# Predictions of a model fitted to DFT (not simulated directly)

ML-DFT (r2SCAN) predicts that the (111) facet of Ag16Al15AsTe8Se24 in P1 has an ionization potential of 5.48 eV. ML-DFT (r2SCAN) gives the (010) facet of Co4Mn9O26 in C2/c an ionization potential of 6.84 eV. ML-r²SCAN+rVV10 gives the (100) surface of CaTiO3 in Pm-3m an ionization potential of 5.36 eV. ML-r²SCAN+D3 predicts that the (001) facet of (CO)(SrF4) in P2_12_12_1 has an ionization potential of 7.99 eV. ML-DFT (r2SCAN) predicts that the (001) facet of Mg2Nb2O7 in C2/m has an ionization potential of 7.73 eV. ML-r²SCAN+U predicts that the (01-12) surface of Zn3Fe6SnO14 in R3 has an ionization potential of 6.00 eV. ML-r²SCAN+rVV10 predicts that the (311) surface of NaBr in F-43m has an ionization potential of 6.65 eV. ML-DFT (r2SCAN) gives the (100) facet of Be3TeO6 in P2_1/c an ionization potential of 7.79 eV. ML-DFT (r2SCAN) gives the (110) facet of Cu2ZnSiSe2S2 in Pmn2_1 an ionization potential of 5.02 eV. ML-DFT (r2SCAN) gives the (10-1) surface of KAc2AgO4 in P-1 an ionization potential of 3.80 eV. ML-DFT (r2SCAN) predicts that the (110) facet of Ca2ZnN2 in I4/mmm has an ionization potential of 3.66 eV. ML-DFT (r2SCAN) predicts that the (012) facet of La4Cu6MnS10 in P-1 has an ionization potential of 4.73 eV.